Approximate values from a learned model for real and hypothetical materials (not calculations).

RbFe2SnBr8 (space group P1) | ML-r2SCAN+U+rVV10 shifted to the HSE06 gap | refractive index at long wavelengths 2.0
C11Li15N5O3S (space group P2_1) | ML-r2SCAN+rVV10 shifted to the HSE06 gap | refractive index at long wavelengths 1.9
BaPd(BO3)2 (space group R-3) | ML-r2SCAN shifted to the HSE06 gap | refractive index at long wavelengths 2.1
Rb2SnTe4 (space group P-1) | ML-r2SCAN+rVV10 shifted to the HSE06 gap | refractive index at long wavelengths 2.7
K2In2GeTe6 (space group Cc) | ML-r2SCAN+rVV10 shifted to the HSE06 gap | refractive index at long wavelengths 2.6
Si8H4O6Np (space group C2/c) | ML-r2SCAN+rVV10 shifted to the HSE06 gap | refractive index at long wavelengths 2.0
Lu2Te3O12 (space group P-42_1m) | ML-r2SCAN shifted to the HSE06 gap | refractive index at long wavelengths 1.8
BiAuTe2 (space group Pnma) | ML-r2SCAN shifted to the HSE06 gap | refractive index at long wavelengths 4.4
KBa8Na3V4F24 (space group P-1) | ML-r2SCAN+U shifted to the HSE06 gap | refractive index at long wavelengths 1.6
SrZn2O(TeO3)2 (space group R32) | ML-r2SCAN shifted to the HSE06 gap | refractive index at long wavelengths 1.9
Cu14H12Cl3N5Os (space group P1) | ML-r2SCAN+rVV10 shifted to the HSE06 gap | refractive index at long wavelengths 2.5
CaGeTe2 (space group Pnma) | ML-r2SCAN+rVV10 shifted to the HSE06 gap | refractive index at long wavelengths 3.4
AgCuB2Te2Se2 (space group C2) | ML-r2SCAN+rVV10 shifted to the HSE06 gap | refractive index at long wavelengths 3.0
TlBiOS (space group P4/nmm) | ML-r2SCAN+rVV10 shifted to the HSE06 gap | refractive index at long wavelengths 3.2
RaRuTeO6 (space group P312) | ML-r2SCAN shifted to the HSE06 gap | refractive index at long wavelengths 2.1
Yb3DyO6 (space group P-42m) | ML-r2SCAN shifted to the HSE06 gap | refractive index at long wavelengths 1.9
Pb10H10AuClN2S2 (space group C2/c) | ML-r2SCAN+rVV10 shifted to the HSE06 gap | refractive index at long wavelengths 2.9
Sb(Mo2O5)(HMoO3) (space group P4/nmm) | ML-r2SCAN+U shifted to the HSE06 gap | refractive index at long wavelengths 2.4
Sn3V2O7 (space group Cmc2_1) | ML-r2SCAN+U shifted to the HSE06 gap | refractive index at long wavelengths 2.5
Li6Tl3Co3Po4Te8 (space group Amm2) | ML-r2SCAN+U shifted to the HSE06 gap | refractive index at long wavelengths 3.5
BaMnTi(AsO4)3 (space group Cc) | ML-r2SCAN+U shifted to the HSE06 gap | refractive index at long wavelengths 1.9
Sc3In2Se2S3Br5 (space group P2) | ML-r2SCAN shifted to the HSE06 gap | refractive index at long wavelengths 2.2
NaBiTe2 (space group R-3m) | ML-r2SCAN+rVV10 shifted to the HSE06 gap | refractive index at long wavelengths 3.6
Cu8CoAl15O32 (space group C2/m) | ML-r2SCAN+U shifted to the HSE06 gap | refractive index at long wavelengths 1.9
F6H18CoBiN4S5Sb2 (space group P-1) | ML-r2SCAN+rVV10 shifted to the HSE06 gap | refractive index at long wavelengths 1.9
Al9As3Pb2Se8S3 (space group P1) | ML-r2SCAN+rVV10 shifted to the HSE06 gap | refractive index at long wavelengths 2.6
Tl2PO3 (space group Pbca) | ML-r2SCAN shifted to the HSE06 gap | refractive index at long wavelengths 2.1
PbSnCl4 (space group C2/m) | ML-r2SCAN shifted to the HSE06 gap + SOC | refractive index at long wavelengths 2.1
Al2GaAg6Bi3S12 (space group P4/nmm) | ML-r2SCAN shifted to the HSE06 gap + SOC | refractive index at long wavelengths 3.1
Mg2HgSe2 (space group P3c1) | ML-r2SCAN+rVV10 shifted to the HSE06 gap | refractive index at long wavelengths 2.5
CuC4NH3Cl (space group P-1) | ML-r2SCAN+rVV10 shifted to the HSE06 gap | refractive index at long wavelengths 2.1
CaC2O4 (space group P21/c) | ML-r2SCAN+U shifted to the HSE06 gap | refractive index at long wavelengths 1.6